Estimated by a model fitted to DFT

wurtzite AlN (P63mc), Fe on Al's site next to O on N's site by ML-HSE06 -> neutral complex dissociation energy 3.11 eV
4H-SiC, Ba at a site normally held by Si next to the Ag-on-C substitution by ML-HSE06 -> binding energy (positive if they attract) (Fermi level at mid-gap) 2.7 eV
B4 ZnO, O vacancy paired with interstitial Li by ML-HSE06 -> fixed-charge binding energy (q = +1) 0.1 eV
zinc-blende GaP, Sc_Ga substitutional defect immediately neighbouring a single B atom replacing Ga by ML-predicted HSE06 -> binding energy (positive if they attract) (B_Ga(0) + Sc_Ga(0) → B_Ga–Sc_Ga(0)) 0.09 eV
Ge-I, As occupying one Ge site immediately neighbouring Mo occupying one Ge site by ML-predicted HSE06 -> binding energy at E_F = the conduction band's bottom 0.47 eV
wurtzite GaN (P63mc), In on Ga's site next to Sb on Ga's site by surrogate HSE06 -> binding energy for E_F pinned at the conduction band's bottom -0.01 eV
β-Si3N4, As on the N site paired with C substituting for N by estimated HSE06 -> stabilization energy of the pair in As_N(+1) + C_N(+1) → As_N–C_N(+2) 0.96 eV
α-Al2O3 (R-3c), Ca_Al-Fe_i complex by ML-estimated HSE06 -> binding energy (positive if they attract) (between neutral defects) 4.74 eV
α-quartz SiO2, carbon on the oxygen site beside bromine substituting for oxygen by ML-HSE06 -> binding energy of the complex formed via Br_O(+1) + C_O(-2) → Br_O–C_O(-1) 3.86 eV
diamond cubic Si (Fd-3m), cobalt interstitial next to a K_i interstitial by ML-HSE06 -> Fermi-level-dependent binding energy at mid-gap -0.21 eV
bulk 2H-WSe2, 1NN complex of Ti substituting for W with substitutional Ta on the W site by ML-predicted HSE06 -> E_B (neutral) 0.09 eV
HfO2 (Pca21), W_Hf substitutional defect and a single O interstitial side by side by ML-HSE06 -> pair binding energy at total charge -3 0.04 eV
cubic In2O3, nearest-neighbour pair of Cl on the O sublattice and Al occupying one In site by ML-estimated HSE06 -> binding energy when E_F lies at the host's own trapped hole's level 0.08 eV
cubic Y2O3, single Li atom replacing Y paired with Y at a site normally held by O at nearest-neighbour distance by surrogate HSE06 -> binding energy with pair and constituents neutral 7.7 eV
zinc-blende GaAs, Ni on Ga's site next to Y on Ga's site by ML-HSE06 -> energy released by the reaction Ni_Ga(0) + Y_Ga(0) → Ni_Ga–Y_Ga(0) 0.05 eV
monoclinic ZrO2, interstitial Co next to interstitial O by ML-predicted HSE06 -> binding energy for Co_i(+3) + O_i(0) → Co_i–O_i(+3) 0.31 eV
cubic Sc2O3 (Ia-3), C on Sc's site next to Mg on Sc's site by surrogate HSE06 -> charge-neutral pair binding energy 4.59 eV
monoclinic Ga2O3, 1NN complex of the B-on-Ga substitution with a single Ti atom replacing Ga by estimated HSE06 -> binding energy (positive if they attract) (B_Ga(+1) + Ti_Ga(+1) → B_Ga–Ti_Ga(+2)) -0.14 eV
rhombohedral LaAlO3, nearest-neighbour pair of Sc substituting for La and Mo at a site normally held by La by ML-predicted HSE06 -> charge-neutral pair binding energy 0.08 eV
hexagonal BN, nearest-neighbor pair of a K_i interstitial and As in place of one B atom by estimated HSE06 -> binding energy for As_B(+1) + K_i(+1) → As_B–K_i(+2) -0.5 eV
ZrSiO4 (I41/amd), Co_i-Co_i complex by ML-estimated HSE06 -> complex binding energy, Co_i(0) + Co_i(0) → Co_i–Co_i(0) 0.92 eV
zinc-blende CdTe, S-on-Te substitution adjacent to the Fe interstitial by ML-HSE06 -> E_B (neutral) 0.17 eV
zinc-blende SiGe (F-43m), vacancy on the Si sublattice and an extra Li atom between lattice sites on neighbouring sites, an ordered alloy by ML-predicted HSE06 -> binding energy (attraction positive) for v_Si(0) + Li_i(+1) → v_Si–Li_i(+1) 0.46 eV
Hf0.5Zr0.5O2 in hafnia's polar orthorhombic form, with Hf and Zr in alternate (001) planes, Ag on Hf's site next to La on Zr's site by ML-predicted HSE06 -> binding energy at E_F = the conduction band's bottom -0.17 eV
tetragonal SrTiO3 (I4/mcm), Fe atom occupying a Ti site paired with a La_Sr substitution by ML-estimated HSE06 -> binding energy for E_F pinned at mid-gap -0.03 eV
Si2N2O (Cmc21), Re_Si-Zr_Si pair by estimated HSE06 -> fixed-charge binding energy for Re_Si(+3) + Zr_Si(0) → Re_Si–Zr_Si(+3) 0.13 eV
wurtzite BeO (P63mc), substitutional In on the Be sublattice next to Zn substituting for Be by surrogate HSE06 -> energy released by the reaction In_Be(+1) + Zn_Be(0) → In_Be–Zn_Be(+1) -0.05 eV
CuAu-I ordered InGaAs2 (P-4m2), one Ta atom in place of a host Ga atom immediately neighbouring P on the In sublattice, an ordered alloy by ML-HSE06 -> binding energy for all-neutral constituents 0.45 eV
rutile SnO2, 1NN complex of substitutional Nb on the Sn site with a single La atom replacing Sn by ML-estimated HSE06 -> reaction energy gain for La_Sn(+1) + Nb_Sn(+1) → La_Sn–Nb_Sn(+2) 0.19 eV
rock-salt MgO, Ge_Mg-H_i complex by surrogate HSE06 -> binding energy (Fermi level at mid-gap) -0.64 eV
tetragonal tin(II) oxide, carbon substitutional on oxygen neighboring an interstitial vanadium atom by ML-predicted DFT-HSE06 -> complex binding energy (energy released on pairing) for EF at midgap 0.87 eV
cubic CeO2, Ca on Ce's site next to Lu on Ce's site by estimated HSE06 -> binding energy (attraction positive) for Ca_Ce(-2) + Lu_Ce(-1) → Ca_Ce–Lu_Ce(-3) -0.03 eV